Every entry in this file is a machine-learned estimate of what the listed functional would return, not a calculated or measured result. Some random noise has been added.

Property: separation energy per unit area (after relaxation, impurity kept on the side that minimizes the energy); system: the Ir (111)/O-terminated PtCoO2 (0001) interface with a sheet density of 4.2e14 H atoms per cm² (remark: not checked against measurements); ML-predicted r2SCAN meta-GGA value: 1.1 J m-2.
Within ML-predicted HSE06 hybrid DFT, the binding energy (positive if they attract) (between neutral defects) for the V_B–Mn_i center in zinc blende boron arsenide comes to 3.75 eV.
With ML-predicted HSE06 hybrid DFT, the binding energy Eb (neutral pair from neutral constituents, positive means attraction) for the Ge_Hf-Ti_Hf associate in HfSiO4 (hafnium silicate) (I41/amd) is about 1.1 eV.
The table lists the ML-predicted HSE06 hybrid DFT binding energy of the complex (isolated defects minus complex) for neutral pair from neutral constituents for Ge on Ti's site next to In on Ti's site in anatase TiO2 (I41/amd) as 0.6 eV.
The table lists the ML-predicted HSE06 hybrid DFT Eb for neutral defects (positive means attraction) for a pair made of arsenic replacing silicon and hafnium replacing germanium in zincblende SiGe (alloy with ordered site occupancy) as 1.2 eV.
What does ML-predicted HSE06 hybrid DFT give for the Eb (neutral pair from neutral constituents, > 0 is attractive) of Ti on Si's site next to interstitial Li in Si2N2O (Cmc21)? 1.8 eV.
The work of separation after relaxation that ML-predicted r2SCAN+rVV10 assigns to the Sn (100)/Pd2Si (11-21) interface with 2.8e14 N atoms per square centimetre (remark: this method has passed no lab check, and failed one on pairs that react) is about 2.08 J m-2.
For the interstitial trapping energy for the dopant-decorated vacancy P2V in α-Ge with Na at an interstitial site attached (remark: all defects neutral), the ML-predicted HSE06 hybrid DFT value is about 1.91 eV.
Within the ML-predicted r2SCAN+rVV10 approximation, the relaxed adhesion energy (work per area to split the interface, minimized over which surface keeps the impurity) for the Ir (111)/RuB2 (110) stack with 9.1 P atoms per square nanometre between the layers (remark: this method has passed no lab check, and failed one on pairs that react) takes the value 2.1 J m-2.
The ML-predicted HSE06 hybrid DFT functional places the binding energy E$_b$ (positive = bound) for neutral defects for interstitial H next to interstitial Mo in cubic BAs (F-43m) at 1.3 eV.
The ML-predicted HSE06 hybrid DFT result for the binding energy (positive if they attract) (between neutral defects) of the Pd$_\text{i}$-In$_\text{Ge}$ associate in Ge is 1.2 eV.
Checked the ML-predicted r2SCAN meta-GGA relaxed separation energy per unit area for Tl (0001)/Si2N2O (110) with C at 8.9 atoms per nm² between film and substrate (remark: not checked against measurements) and got about 0.9 J m-2.
If ML-predicted HSE06 hybrid DFT is used for a substitutional Ni atom neighboring a substitutional Ga atom (Ni_Si–Ga_Si) in diamond cubic silicon, the resulting pairing energy for neutral pair from neutral constituents (isolated defects minus complex) is 0.3 eV.
For the relaxed interfacial work of separation of the K (110)/TiC (110) interface after the addition of an amount of H equivalent to 2/3 ML (remark: not checked against measurements), ML-predicted r2SCAN meta-GGA yields 0.8 J m-2.
For a system consisting of a Se atom occupying an O lattice site adjacent to a H atom occupying an O lattice site (SeO–HO) in cubic Y₂O₃, the ML-predicted HSE06 hybrid DFT E_b (neutral defects, energy released on pairing) is 0.74 eV.
For the binding energy Eb for neutral defects (positive means attraction) of the Ru–Au complex (Ru_Ge–Auᵢ) in zinc-blende SiGe (chemically ordered alloy), ML-predicted HSE06 hybrid DFT yields about 1.42 eV.
For H at an interstitial site trapped by the S4V cluster in germanium, ML-predicted HSE06 hybrid DFT gives the attachment energy (one extra neutral interstitial joining a neutral cluster, positive if bound) as 2.03 eV.
